Estimated by a model fitted to DFT

{"compound": "Pt₃Si(101̄) (C2/m) on top of LiRhO₂(101̄4) (R3̄m)", "method": "surrogate r2SCAN+rVV10", "remark": "this method failed a lab check: work of separation", "work of separation [J/m2]": 2.18}